ML-r²SCAN+rVV10 predicts that YB₁₂(110) on ScN(100) (remark: this method failed a lab check) has a work of separation of 2.17 J/m².